Rough figures, taken from calculations and perturbed at random.

The approximate HSE06 + spin-orbit coupling value of the electron barrier from the first layer into the second for InxAl1−xP (x = 0.5)/Al0.5625Ga0.4375As0.5P0.5 on GaAs(001) is -0.13 eV.
Property: electron barrier from the first layer into the second; system: In0.0625Ga0.9375As0.8125P0.1875/AlxGa1−xAs (x = 0.125) on GaAs(001); approximate HSE06 + spin-orbit coupling value: about -0.06 eV.
The predicted electron barrier from the first layer into the second for In0.6875Al0.125Ga0.1875As/GaSb on GaSb(001), using approximate HSE06 + spin-orbit coupling, is 1.10 eV.
We consider ZnS1−xTex (x = 0.5)/MgS1−xTex (x = 0.125) on ZnSe(001), for which the approximate HSE06 + spin-orbit coupling electron barrier from the first layer into the second is about 0.0 eV.
Going by approximate HSE06 + spin-orbit coupling, the electron barrier from the first layer into the second for In0.9375Ga0.0625As0.6875Sb0.3125/In0.125Al0.875Sb on InAs0.5625Sb0.4375(001) (remark: a layer has next to no gap) should be about 1.30 eV.
For β-(AlxGa1−x)2O3 (x = 0.625)/β-(AlxGa1−x)2O3 (x = 0.375) on β-Al0.75Ga1.25O3(001), the approximate dielectric-dependent hybrid + spin-orbit coupling electron barrier from the first layer into the second is -0.36 eV.
Note on InxGa1−xAs (x = 0.5625)/In0.625Al0.375As0.5625P0.4375 on InP(001): electron barrier from the first layer into the second with approximate HSE06 + spin-orbit coupling is 0.63 eV.
With the approximate dielectric-dependent hybrid + spin-orbit coupling functional, the electron barrier from the first layer into the second for β-(AlxGa1−x)2O3 (x = 0.25)/β-Al0.25In0.25Ga1.5O3 on β-Al0.25In0.25Ga1.5O3(010) works out to about -0.57 eV.
According to approximate HSE06 + spin-orbit coupling, the electron barrier from the first layer into the second for In0.625Al0.375As0.75Sb0.25/AlAs1−xSbx (x = 0.8125) on GaSb(001) equals about 1.0 eV.
Going by approximate HSE06 + spin-orbit coupling, the electron barrier from the first layer into the second for Hg0.3125Cd0.25Mg0.4375S/Zn0.5Mg0.5Se on GaAs(001) should be 1.0 eV.
Based on approximate HSE06 + spin-orbit coupling, the electron barrier from the first layer into the second for ZnxMg1−xS (x = 0.0625)/ZnSe1−xTex (x = 0.0625) on GaAs(001) is estimated at about -0.32 eV.
For CdS0.0625Se0.8125Te0.125/Hg0.5Cd0.1875Mg0.3125Se on GaSb(110), the electron barrier from the first layer into the second expected from approximate HSE06 + spin-orbit coupling is about -0.14 eV.
